Rough figures, taken from calculations and perturbed at random

[approximate HSE06] orthorhombic hafnia (space group Pca21, #29), N_O-Y_Hf associate: binding energy (energy released on pairing) for neutral defects = 1.66 eV
[approximate HSE06] diamond cubic silicon, N_Si-Ni_i associate (remark: the host may rearrange around N_Si–Ni_i(-1)): binding energy (energy released on pairing) for Fermi level at the conduction band minimum = 0.71 eV